At the ML model of a dielectric-dependent hybrid + spin-orbit coupling level, the interface of YScO₃ with Ba₀.₅Sr₀.₅TiO₃ (substrate: CaZr₀.₇₅Ti₀.₂₅O₃(001)) (remark: this method failed a lab check) shows a valence band offset ΔE_v (positive if lower in Ba₀.₅Sr₀.₅TiO₃) of -0.32 eV. According to ML-r2SCAN and r2SCAN+rVV10, KCoIrS₃ (#11) has a low-frequency dielectric constant of 11.4. At the ML model of a dielectric-dependent hybrid + spin-orbit coupling level, the interface of La₀.₅Y₀.₅ScO₃ with BiAl₀.₅Y₀.₅O₃ (substrate: CaZr₀.₅Ge₀.₅O₃(001)) (remark: this method failed a lab check) shows a conduction band offset ΔE_c (positive if lower in La₀.₅Y₀.₅ScO₃) of -2.16 eV. According to ML-DFT (r2SCAN), the (101) surface plane of NpAl₄ (#74) has an electron work function of 3.99 eV. At the ML-r2SCAN with HSE06 band edges level, Sb at the Be position (SbBe) in BeSiAs₂ (#122) (remark: further charges may be stable) shows a (+/0) defect level above the top of the valence band of 1.56 eV. According to ML-DFT (r2SCAN), the zinc–tungsten anti-site defect pair in WZn₃ (#221) (charge: 0) has a site-exchange energy for two neighboring atoms of 2.37 eV. According to ML-hybrid DFT (HSE06), AgZnCoF6 (C2/c) has an electronic dielectric constant of 2.82. According to ML-DFT (r2SCAN), YGaMoO₆ (#33) has a bulk modulus of 177 GPa. According to ML-RPBE, the (100) surface plane of La₂RhZn (#11) has a RPBE ΔE_ads(*O) of -2.19 eV. At the ML-DFT (r2SCAN) level, the (11-2) surface plane of BaCu₂BSe₄ (#5) shows an electron work function of 4.76 eV. At the ML-r2SCAN+rVV10 with HSE06 band edges level, the SrN₂O₆(100)/rhombohedral Al₂O₃(01-12) interface, lattice match 4 shows a valence band offset ΔE_v (positive if lower in Al₂O₃) of -0.76 eV. According to ML-DFT (r2SCAN), ZrB₄Zn (#216) has an electron-phonon resistivity at 300 K of 17.6 μΩ cm. According to ML-DD-RSH-CAM, Li at the Sr position (LiSr) in SrCa₂O₃ (#164) (remark: further charges may be stable) has a (0/-) defect level above the top of the valence band of 1.84 eV. At the ML-DFT (r2SCAN) level, Ti₅B₈Ga (#166) shows an estimated band-gap energy of 0.00 eV. According to ML-r2SCAN with HSE06's shift, amorphous As57Ge14Zr29 (remark: a learned potential made the glass; this method failed a lab check) has an estimated E_Tauc of 1.86 eV. According to ML-DFT (r2SCAN), a neutral Y vacancy in Y2PtSi (Amm2) (Y-rich) has a ΔE_f of 3.71 eV. According to ML-r2SCAN+rVV10, Ba₂LaMnS₅ (#36) has an average electron effective mass of 3.9 m_e. At the ML-DFT (r2SCAN) level, non-crystalline Mo₄₄B₄₅P₁₁ (remark: a learned potential made the glass; the modulus is about 15% above a fully relaxed glass's) shows an E of 252 GPa. At the ML-r2SCAN+rVV10 level, Rb₂Sn₂Te₃ (#15) (calculated at 300 K) shows an isotopically pure lattice thermal conductivity of 0.36 W/(m K). According to ML-DFT (r2SCAN), La₂Mg₅Y₃ (#36) has an enthalpy of formation of -0.06 eV atom⁻¹. At the ML-DFT (r2SCAN) level, the (111) surface plane of MgRh₂Co₂ (#70) shows an E_ads of NH₃ (r2SCAN) of -0.99 eV. At the ML-r2SCAN+rVV10 level, Mn₁₈H₂₀S₄O₄ (#1) shows an average electron effective mass of 2.25 m_e. At the ML-r2SCAN+rVV10 with HSE06 band edges level, the SrS(100)/rhombohedral Ga₂O₃(10-11) interface shows a valence band offset ΔE_v (positive if lower in Ga₂O₃) of 2.20 eV. According to ML-r2SCAN, quasi-harmonic to first order, NiPt₄ (#128) has an α_V/3 at room temperature (r2SCAN) of 10.1 ppm/K. According to ML-DFT (r2SCAN), the (011) surface plane of SrPa₂N₄ (#63) (from the bulk band edges) has an ionization potential of 4.16 eV. According to ML-hybrid DFT (HSE06), Na₁₀Ni₇Fe₁₂O₃₆ (#12) has an estimated band-gap energy of 0.93 eV. At the ML-DFT (r2SCAN) level, the (51-2) surface plane of Ba₅MnN₅ (#12) shows an ionization potential of 2.05 eV. At the ML-DFT (PBEsol) level, a neutral O-site vacancy (VO) in Zn₃MoO₅ (#12) (O-rich chemical potentials) shows a ΔE_f of 3.98 eV. According to ML-DFT (r2SCAN), the (01-12) surface of Sc4CSe3 (R-3m) has an electron work function of 3.45 eV. At the ML-r2SCANh level, Ba₁₆HfSn₇Ge₈P₃₂ (#82) shows an estimated band-gap energy of 1.87 eV. At the ML-r2SCAN+D3 level, non-crystalline As₂₅Te₇₅ (remark: a learned potential made the glass) shows an estimated band gap (tail states excluded) of 0.90 eV. According to ML-DFT (r2SCAN), MgFe₄Pt₂ (#136) has an estimated band-gap energy of 0.00 eV.